ML-r2SCAN predicts that ZnRh₅Y₂B₂ (space group P4/mbm, tetragonal) has a modulus of rigidity (G) of 80 GPa.